Machine-learning estimates, not calculations

| Crystal | Theory | Separation work [J/m^2] |
|---|---|---|
| P42/nmc Nb4O5(100) on P63/m Nb3Se4(10-10) | ML-predicted r2SCAN+rVV10 | 2.48 |